Estimated by a model fitted to DFT

We ran ML-predicted r2SCAN+rVV10 on rhombohedral NaRhO₂(101̄4) grown on tetragonal KInTe₂(211) and found that its work of interfacial separation is 0.87 J/m².
When body-centered cubic Nb(111) grown on cubic AgBr(111) is calculated with ML-predicted r2SCAN+rVV10 (remark: this method failed a lab check: work of separation), the work of interfacial separation is 2.14 J/m².
When the Ce(111)/OsB₂(110) interface is calculated with ML-predicted r2SCAN+rVV10 (remark: this method has passed no lab check, and failed one on pairs that react), the work of separation (WoS) is 3.73 J/m².
We ran ML-predicted r2SCAN+rVV10 on orthorhombic YSi(111) grown on cubic GeTe(100) (remark: this method failed a lab check: work of separation) and found that its work of interfacial separation is 1.37 J/m².
When I4/m Nb4N5(100) on I4/mcm Ni2B(110) is calculated with ML-predicted r2SCAN+rVV10, the work of interfacial separation is 3.69 J/m².
When P63/mmc NiSb(10-11) on Fd-3m CoCr2O4(100) is calculated with ML-predicted r2SCAN+rVV10 (remark: this method failed a lab check: work of separation), the work of interfacial separation is 1.83 J/m².
We ran ML-predicted r2SCAN+rVV10 on orthorhombic Y₄C₅(100) grown on hexagonal Cd(101̄0) and found that its work of interfacial separation is 1.33 J/m².
When TiSi₂(001) (Cmcm) grown on monoclinic HfO₂(101̄) is calculated with ML-predicted r2SCAN+rVV10 (remark: this method failed a lab check: work of separation), the work of interfacial separation is 1.34 J/m².